# Predictions of a model fitted to DFT for known or invented materials

KO<sub>8</sub>Ta<sub>3</sub> in P2/c was studied in ML-r²SCAN, where its universal anisotropy index equals 2.1.
Within ML-r2SCAN+rVV10, In2Co5SnSb3Te7 in I4/mmm is found to have a universal anisotropy index of 0.4.
Within ML-r²SCAN, AgSc2TiIr4 in R-3m is found to have a universal anisotropy index of 0.4.
Cr<sub>3</sub>GeMg<sub>4</sub>O<sub>14</sub>P in P-31c was studied in ML-r2SCAN+U, where its universal anisotropy index equals 0.16.
Within ML-r²SCAN, Fe5Si3Ni2Sb2W3 in P-1 is found to have a universal anisotropy index of 0.6.
Within ML-r2SCAN+rVV10, As<sub>3</sub>Pu<sub>4</sub>S in Cmmm is found to have a universal anisotropy index of 0.9.
Within ML-r²SCAN, Ba<sub>2</sub>O<sub>16</sub>TeV<sub>4</sub>W in P-1 is found to have a universal anisotropy index of 1.1.
Within ML-r²SCAN, CuPd<sub>5</sub>Zn<sub>4</sub> in P4/mmm is found to have a universal anisotropy index of 1.6.
Within ML-r2SCAN+rVV10, C<sub>4</sub>H<sub>5</sub>N<sub>2</sub>O<sub>3</sub>P in P2<sub>1</sub>/c is found to have a universal anisotropy index of 4.
Within ML-r²SCAN, Sc35Al3Ag7W33 in P42nm is found to have a universal anisotropy index of 0.22.
HOSr<sub>3</sub>WZn<sub>4</sub> in P1 was studied in ML-r2SCAN+rVV10, where its universal anisotropy index equals 0.8.
Within ML-r²SCAN, orthorhombic CaBaRh4In2 in Pmm2 is found to have a universal anisotropy index of 0.6.
AuPt<sub>9</sub>Si<sub>7</sub>Y<sub>7</sub> in C2/c was studied in ML-r²SCAN, where its universal anisotropy index equals 0.21.
Within ML-r²SCAN, TbPt4Si in Cmmm is found to have a universal anisotropy index of 0.5.
Au<sub>2</sub>Sr in Imma was studied in ML-r²SCAN, where its universal anisotropy index equals 0.6.
Al<sub>4</sub>BiGe<sub>10</sub>N in I4/mcm was studied in ML-r²SCAN, where its universal anisotropy index equals 0.3.
Mg<sub>9</sub>Mn<sub>3</sub>PdSe<sub>3</sub>V<sub>2</sub> in R3m was studied in ML-r²SCAN, where its universal anisotropy index equals 0.6.
CaSr<sub>5</sub>Te<sub>6</sub> in C2/m was studied in ML-r2SCAN+rVV10, where its universal anisotropy index equals 1.0.
La6Bi3Te2O in C2/m was studied in ML-r2SCAN+rVV10, where its universal anisotropy index equals 1.6.
rhombohedral Sc2AlAgIr2Pt2 in R3m was studied in ML-r²SCAN, where its universal anisotropy index equals 1.1.
Within ML-r²SCAN, TiIr3Au2 in P4/mmm is found to have a universal anisotropy index of 0.8.
Ge<sub>2</sub>PtSb<sub>2</sub>Ti in P4mm was studied in ML-r²SCAN, where its universal anisotropy index equals 0.23.
Mg6Si2As6O25 in P-1 was studied in ML-r²SCAN, where its universal anisotropy index equals 0.5.
Within ML-r²SCAN, Al<sub>3</sub>Au<sub>4</sub>Zr in P4/mmm is found to have a universal anisotropy index of 2.8.
Within ML-r²SCAN, Cu<sub>2</sub>Pd<sub>2</sub>PtZn<sub>2</sub> in P1 is found to have a universal anisotropy index of 1.7.
Within ML-r²SCAN, V2InAs in P63/mmc is found to have a universal anisotropy index of 0.4.
S<sub>6</sub>Ti<sub>3</sub>Y in R-3 was studied in ML-r²SCAN, where its universal anisotropy index equals 0.3.
Within ML-r²SCAN, AgRh<sub>2</sub>Sc<sub>3</sub> in P4/mmm is found to have a universal anisotropy index of 0.12.
Within ML-r²SCAN, O<sub>4</sub>PSn<sub>3</sub> in P6<sub>3</sub> is found to have a universal anisotropy index of 0.8.
Ca<sub>7</sub>Sn<sub>12</sub>Sr<sub>2</sub>Te<sub>16</sub> in C2/c was studied in ML-r2SCAN+rVV10, where its universal anisotropy index equals 1.1.
Within ML-r²SCAN, Al<sub>6</sub>As<sub>4</sub>O<sub>20</sub>Zn in P1 is found to have a universal anisotropy index of 0.9.
CHfSnZr in P-6m2 was studied in ML-r²SCAN, where its universal anisotropy index equals 0.03.